Estimates, from a fitted model

Na2Cd3(GeS4)2 — ML-estimated band gap: 3.0 eV
% Ag2CdSiSe4: ML-estimated melting point T_m = 1196 K
Y4Ir13C4 is characterized by an ML-estimated bulk modulus of 220 GPa.
The room-temperature ML-estimated energy gap of LiMgInAs2 comes to 1.22 electron-volts.
Subject: PrSn [#63] ML-estimated formation enthalpy
Hi, the value is -0.85 eV/atom.
Hint: LiZn0.61P0.39 has an ML-estimated band gap of 1.2 electron volts.
The ML-estimated Young's modulus of Hf0.87Nb0.13Ga2 takes the value 150 GPa.
Recall that the ML-estimated linear coefficient of thermal expansion of RbSn4 is 30 10⁻⁶/K.
Worth remembering: ErTc2 has an ML-estimated atomic volume of 17.99 Å³.
The room-temperature ML-estimated Debye temperature Θ_D of Zr3.7Hf0.3Ni2O is 268 kelvins.
V0.885Co0.1086Mg0.0034O0.0018 | ML-estimated elastic modulus E | 167 GPa
Mo0.8W0.2S2 has an ML-estimated band gap E_g that is 2.00 eV.
Datasheet — CaTe0.98Mo0.02O4
ML-estimated dielectric constant ........ 10.2
NaCr(GeS3)2 has an ML-estimated highest zone-center phonon frequency of 460 cm⁻¹ at room temperature.
The room-temperature ML-estimated forbidden gap for Hg0.4Mg0.6Te (space group #216) is approximately 1.3 eV.
IIRC the ML-estimated bulk modulus of CsEuNi4As4 is around 45.4 GPa.